crystal  symmetry  functional  interband ε2 (2 eV)
Ba3Ge4Si2  C2/m  ML-r²SCAN  10.7
ScCoMn  Imma  ML-r²SCAN  21.9
Sr8V8O23  P4/m  ML-r²SCAN+U  1.27
Ba2Ag4GeBi3  P-4m2  ML-r²SCAN+rVV10  10.5
RhCuSi6  Pmm2  ML-r²SCAN  22.6
Y12In18O25  P-4m2  ML-r²SCAN  6.11
FeNbGa2  P-6m2  ML-r²SCAN  21.6
Y2Pd2In  P-43n  ML-r²SCAN  12.6
Y6GeN2In3  C2/m  ML-r²SCAN  15.8
PtGa6  P4/nbm  ML-r²SCAN  35.6
ordered HfSb0.5As0.5  P6_3/mmc  ML-r²SCAN  15.8
ZrMn2C  P4/nmm  ML-r²SCAN  18.3
Sr2Pt3Si  R-3m  ML-r²SCAN  12.4
NbAgAuGe  P6_3/mmc  ML-r²SCAN  18.4
V2RhPd2  I4/mmm  ML-r²SCAN  33.1
Ti3Co3Al  Cmcm  ML-r²SCAN  26.1
Mg5In4Bi  P4/mmm  ML-r²SCAN  17.2
MgTiSn  Pnma  ML-r²SCAN  20.8
Mn4AlInSi2  P21  ML-r²SCAN  20.5
Y2Pt3Ga5  Cmc2_1  ML-r²SCAN  18.4
CoCuAgSb  Pca2_1  ML-r²SCAN  22.1
Sc2Mg2CuAgPd2  P-4m2  ML-r²SCAN  5.40
Eu6Mg4Si3Ge2  P2_1/c  ML-r²SCAN  16.4
CuTe  Cmcm  ML-r²SCAN  4.41